# Surrogate-model predictions for materials that may not exist (not simulated directly)

| Crystal | Space group | System | Method | Remark | ε(−1/0) − Ev [eV] |
|---|---|---|---|---|---|
| rhombohedral Sr₆CaHfB₆O₁₈ | No. 148 | vanadium atom occupying a hafnium lattice site | ML-r²SCAN with HSE06 band edges | further charges may be stable | 3.07 |